Zn2SnTe2Se2 in P-1, no. 2, N_Se
functional: ML-hybrid DFT (HSE06)
remark: further charges may be stable
acceptor ionization energy (0/1-): 0.2 eV

a-Ta2O5 deposited on Si3Ge
functional: ML-r²SCAN with hybrid band edges
remark: a learned potential made the glass; this method failed a lab check
conduction band offset (CBO, Ta2O5 relative to Si3Ge): 0.8 eV

bilayer CuF(OH)
functional: ML-r²SCAN+rVV10
remark: this method failed a lab check
work of separation W_sep: 0.86 J/m2

a-Mo60B36P4
functional: ML-DFT (r2SCAN)
remark: a learned potential made the glass; the modulus is about 15% above a fully relaxed glass's
modulus of elasticity: 258 GPa

BaNa2SrLi2O4 in R3, no. 146
functional: ML-DFT (r2SCAN)
average linear thermal expansion coefficient at room temperature: 18 ×10⁻⁶ K⁻¹

amorphous 28.3Y2O3–55.1SiO2–16.7Al2O3 (mol%)
functional: ML-hybrid DFT (HSE06)
remark: a learned potential made the glass
estimated energy gap including band tails: 5.6 eV

Ag0.5K0.5NbO3/Ca0.5Sr0.5ZrO3 heterojunction, coherently strained to (001)-oriented LaScO3
functional: an ML model of a dielectric-dependent hybrid + spin-orbit coupling
remark: this method failed a lab check
valence band discontinuity ΔE_v (positive if higher in K0.5Ag0.5NbO3): 0.9 eV

amorphous 79.5MgO–20.5Ta2O5 (mol%)
functional: ML-r²SCAN with HSE06's shift
remark: a learned potential made the glass; this method failed a lab check
estimated Tauc-plot optical bandgap: 5.0 eV